Machine-learning estimates, not calculations

{"compound": "cubic Y2O3", "space_group": "Ia-3", "system": "Ca on Y's site next to Sc on Y's site", "method": "ML-estimated HSE06", "binding energy associated with Ca_Y(0) + Sc_Y(0) → Ca_Y–Sc_Y(0) [eV]": 0.32}
{"compound": "m-HfO2", "system": "F_O-Cu_i complex", "method": "surrogate HSE06", "remark": "shallow levels aren't counted", "transition level above valence band (+3/+2) [eV]": 2.07}
{"compound": "2H-AlN", "system": "In on the Al sublattice next to the S_N substitutional defect", "method": "estimated HSE06", "remark": "shallow levels aren't counted", "(+1/0) level measured from the valence band maximum [eV]": 5.02}
{"compound": "rutile SnO2", "system": "Ta on interstitial sites in the +2 charge state", "method": "estimated HSE06", "migration enthalpy [eV]": 1.58}
{"compound": "α-Al2O3", "space_group": "R-3c", "system": "first-neighbour pair formed by C on the Al sublattice and substitutional Cu on the Al site", "method": "ML-predicted HSE06", "binding energy (positive if they attract) (C_Al(+1) + Cu_Al(+1) → C_Al–Cu_Al(+2)) [eV]": 1.02}
{"compound": "4H-SiC", "space_group": "P63mc", "system": "nearest-neighbor pair of a F interstitial and Li substituting for C", "method": "ML-HSE06", "binding energy for all-neutral constituents [eV]": 3.78}
{"compound": "rhombohedral LaAlO3", "space_group": "R-3c", "system": "nearest-neighbour pair of S occupying one O site and the Mo_Al substitutional defect", "method": "estimated HSE06", "energy gain upon Mo_Al(-1) + S_O(0) → Mo_Al–S_O(-1) [eV]": 0.54}
{"compound": "silicon", "system": "Ag_Si-Ga_Si pair", "method": "ML-predicted HSE06", "binding energy (positive if they attract) (between neutral defects) [eV]": 1.33}
{"compound": "beta-Si3N4", "space_group": "P63/m", "system": "nearest-neighbour configuration of Si on the N sublattice and Lu at a site normally held by Si", "method": "ML-HSE06", "stabilization energy of the pair in Lu_Si(+1) + Si_N(+2) + h⁺ → Lu_Si–Si_N(+4) [eV]": 5.6}
{"compound": "monoclinic ZrO2", "space_group": "P21/c", "system": "F interstitial defect paired with a vanadium interstitial defect", "method": "surrogate HSE06 hybrid DFT", "remark": "shallow levels aren't counted", "acceptor ionization energy (0/−1) [eV]": 4.29}
{"compound": "wurtzite BeO", "system": "Cu on Be's site next to interstitial N", "method": "ML-estimated HSE06", "remark": "shallow levels aren't counted", "location of ε(-2/-4) above the valence band edge [eV]": 7.72}
{"compound": "HfSiO4", "space_group": "I41/amd", "system": "one Ge atom in place of a host Si atom next to the N_i defect", "method": "ML-HSE06", "association energy for Ge_Si(0) + N_i(-2) → Ge_Si–N_i(-2) [eV]": 0.22}